# Properties predicted by machine learning (not simulated directly)

We ran ML-r2SCAN+rVV10 on K3LuP2 (space group Ibam) (remark: without LO-TO splitting) and found that its ω_max(Γ) is 292 cm⁻¹.

When Mn9CoTe12Ru2Se6 (space group P3m1) is calculated with ML-r2SCAN+rVV10, the bulk modulus is 49.2 GPa.